Estimates, from a fitted model

# ML-estimated lattice constant a [Å]; ML-estimated bulk modulus [GPa]; ML-estimated Debye temperature Θ_D [kelvins]; ML-estimated highest phonon frequency [cm⁻¹]; ML-estimated heat conductivity [W/(m K)]
Ba8Cu3.42AlGe41.58 (space group Pm-3n) 11.38 57 256 296 8
Ga3Ni2Tb (space group P6/mmm) 5.938 114 364 284 24
Hg5In2S8 (space group F-43m) 9.19 47.8 159 323 1.0
KSiGe0.03Pt2.97 (space group P-62m) 7.58 128 232 385 18
Al7Ni2Co (space group P4/mnc) 7.10 125 543 410 30
NiYb6Te2 (space group P-62m) 8.31 41.3 163 143 1.1
Nd3AgSnS7 (space group P63) 10.17 62 266 380 0.9
Mo2InC0.94Ge0.06 (space group P63/mmc) 3.169 190 375 622 22
VNa6F8 (space group Fm-3m) 7.55 49.9 451 415 2.8
Ta0.2Pd0.8 (space group Fm-3m) 5.513 211 297 210 30
Zn36P5Ni8 (space group P-43m) 7.35 98 323 329 27
Ir8SrO4 (space group I4/mmm) 6.31 242 262 519 11
NiCu2Si2 (space group I4/mmm) 3.681 146 405 429 46
Pb2Sc0.24Ta1.76O6 (space group R3m) 5.247 113 298 829 1.3
YH (space group Fm-3m) 4.102 67 388 869 26
CrAs0.34Sb0.66 (space group P63/mmc) 4.055 90 341 270 11